At the ML-r²SCAN level, Ti4C4F [I4/mmm] shows an elastic shear modulus of 148 GPa.

At the ML-r²SCAN+rVV10 level, Cs3KZr21Cd28 [R3m] shows an elastic shear modulus of 20.0 GPa.

According to ML-r²SCAN+rVV10, Ac3BiSc2S6 [Cmc2_1] has an elastic shear modulus of 33.8 GPa.

According to ML-GGA-PBEsol, HfTi3AlN4 [Immm] has an elastic shear modulus of 147 GPa.

According to ML-r²SCAN, Co3Zn2 [P4/mmm] has an elastic shear modulus of 66 GPa.

At the ML-r²SCAN+rVV10 level, NaPbLaSn(P2S6)2 [P1] shows an elastic shear modulus of 15.2 GPa.

According to ML-r²SCAN, Ti3TcZn2 [P4/mmm] has an elastic shear modulus of 68 GPa.

According to ML-r²SCAN, YSc2Al7Co8Cu [P-1] has an elastic shear modulus of 72 GPa.